According to ML-r2SCAN, Zr$_3$Ir$_2$Sn$_3$ (P$\bar{6}$2m) has a width of the hyperbolic region of 0.00 eV.
According to ML-r2SCAN, HfRh$_5$Mg (P4/mmm) has a width of the hyperbolic region of 0.00 eV.
According to ML-r2SCAN, NdHf$_7$Ge$_{14}$Rh$_7$ (Pnma) has a width of the hyperbolic region of 0.00 eV.
At the ML-r2SCAN level, LaGeNb$_{10}$ (Pmmm) shows a width of the hyperbolic region of 0.00 eV.
At the ML-r2SCAN level, PtAgSn (P4/nmm) shows a width of the hyperbolic region of 0.00 eV.
At the ML-r2SCAN level, Sc$_8$CP$_3$Se$_4$ (R$\bar{3}$) shows a width of the hyperbolic region of 0.02 eV.
At the ML-r2SCAN level, V$_3$Sc$_2$Al$_3$ (Immm) shows a width of the hyperbolic region of 0.00 eV.
According to ML-r2SCAN, YCuPb (P-62m) has a width of the hyperbolic region of 0.00 eV.
According to ML-r2SCAN, TaNb$_2$Si$_2$ (P4/mbm) has a width of the hyperbolic region of 0.00 eV.
According to ML-r2SCAN, MgMo$_4$Rh$_5$ (P4/mmm) has a width of the hyperbolic region of 0.00 eV.
According to ML-r2SCAN, SrPdSn$_{11}$ (C2/m) has a width of the hyperbolic region of 0.00 eV.
According to ML-r2SCAN, MgHf2Ti2 (P4/mbm) has a width of the hyperbolic region of 0.00 eV.